Neural-network predictions for materials that may not exist (not simulated directly)

K3Mg18Sb2P11 [P-1, triclinic] was studied in ML-r2SCAN shifted to the HSE06 gap, where its onset of direct absorption at 10 per μm equals 2.9 eV. In4AuZn3 [Pmm2, orthorhombic] was studied in ML-r²SCAN, where its absorption of a small sphere in water (400 to 700 nm) equals 6.4 μm²/μm³. SnCrB2 [Amm2, orthorhombic] was studied in ML-r²SCAN, where its least unscreened plasma energy over polarisations equals 1.6 eV. Sr2CoO2F2 [I4/mmm, tetragonal] was studied in ML-r2SCAN+U shifted to the HSE06 gap, where its birefringence at 589 nm equals 0.06. Within ML-r²SCAN, Mn2Pd3In [P6/mmm] is found to have a states at the Fermi level of 0.32 per eV per atom. YScC12 [P4/mmm] was studied in ML-r²SCAN, where its resistivity times mean free path along worst axis equals 15 ×10⁻¹⁶ Ω m². Within ML-r²SCAN, TiFeYGe [F-43m, cubic] is found to have a mean phonon frequency of 162 cm-1. Within ML-r2SCAN+rVV10, α-Co2Si(001)/trigonal Sm2O2S(0001) is found to have a shortest distance across of 1.8 Å. BaPdZn2 [Cmcm, orthorhombic] was studied in ML-r²SCAN, where its interband ε2 (3 eV) equals 7.4. Within ML-r²SCAN, Mg5Ag6Ir [Immm, orthorhombic] is found to have a bulk over shear modulus of 2.9. Within ML-r2SCAN+rVV10, Bi2CrS4 [P3] is found to have an interband ε2 (1.5 eV) of 4.4. Within ML-r2SCAN+rVV10, Ag(001) on Al2SiO5(101) (andalusite structure) (remark: this method failed a lab check) is found to have a work of adhesion (at most twice the metal's surface energy) of 0.6 J/m². Within ML-r2SCAN+rVV10 and r2SCAN, cadmium gallium sulfide (CdGa2S4) [I-4, tetragonal] is found to have a largest longitudinal e of 0.3 C/m². A Te_As center in LaZnAsO [P4/nmm, tetragonal] was studied in ML-r2SCAN with HSE06 band edges (remark: further charges may be stable), where its transition level below conduction band (+1/0) equals 0.0 eV. Within ML-r2SCAN+U, FeSc2O4 [Fd-3m, cubic] is found to have a vibrational free energy (600 K) of -40 meV/atom. Ba3Al6Te8S4 [P-1, triclinic] was studied in ML-r2SCAN+rVV10 shifted to the HSE06 gap, where its estimated onset above band gap equals 0.40 eV. Within ML-r2SCAN+rVV10, Cu2HfO3 [P21/c, monoclinic] is found to have a density of 7.8 g/cm³. TiFe5Mo2 [I4/mmm, tetragonal] was studied in ML-r²SCAN, where its spin polarisation of current equals 0 %. MgVBOF8 [P-42m, tetragonal] was studied in ML-r2SCAN+rVV10 shifted to the HSE06 gap, where its direct absorption at 589 nm equals 0 per μm. Pb2MgSO6 [Pnma, orthorhombic] was studied in ML-r²SCAN, where its highest longitudinal phonon frequency at gamma equals 1079 cm-1. Within ML-r2SCAN+rVV10, Te20Au8F10O4 [P-1] is found to have a distance to the next valence band of 0.22 eV. MgBe25Te26 [R-3m, rhombohedral] (calculated at 300 K) was studied in ML-r²SCAN, where its median free path (heat carriers) equals 94 nm. MgZn2As2 [P-3m1, trigonal] was studied in ML-HSEsol, of the electrons alone, at long wavelengths, where its refractive index equals 3.5. Within ML-r2SCAN+rVV10 and r2SCAN, AuAlP2S6 [R3, rhombohedral] is found to have a largest longitudinal g of 37 mV m/N. Within ML-r²SCAN, Ra2PO2N2H [P212121, orthorhombic] is found to have a volume of 16 Å³ per atom. ScPaTi2O8 [I-4m2, tetragonal] was studied in ML-r2SCAN shifted to the HSE06 gap+SOC, where its refractive index at 589 nm (across c) equals 2.2. Within ML-r2SCAN+U, Si2P12W6O51 [R3, rhombohedral] is found to have an electron density of states mass of 9 m_e. ordered Zn0.5Mg0.5Se [R-3m, rhombohedral] was studied in ML-r2SCAN+rVV10, where its formation energy with spin-orbit coupling equals -1.0 eV/atom. Ba3Cr2Se6 [R-3c, rhombohedral] was studied in ML-r2SCAN shifted to the HSE06 gap, where its birefringence at 589 nm equals 0.4. Within ML-r²SCAN, Ti3MoN6 [Cmc21, orthorhombic] is found to have a transverse sound speed of 4.3 km/s. Within ML-r²SCAN, Ta2Nb4Mo [P-1, triclinic] is found to have a transverse sound speed of 1.9 km/s. EuAgP [P63/mmc, hexagonal] was studied in ML-r2SCAN+U, where its Curie Weiss temperature equals 22 K.